YTe$_2$ in P2$_1$/c, No. 14 was studied in ML-r²SCAN, where its electron effective mass equals 0.35 m₀.
Within ML-r2SCAN+U, Ti$_4$Co$_3$CaO$_{12}$ in Im-3, No. 204 is found to have an electron effective mass of 0.95 m₀.
CsRbAu2 in Fm-3m was studied in ML-r²SCAN, where its electron effective mass equals 0.240 m₀.
GaAgLa$_2$Se$_5$ in Cmc2$_1$, No. 36 was studied in ML-r2SCAN+rVV10, where its electron effective mass equals 0.39 m₀.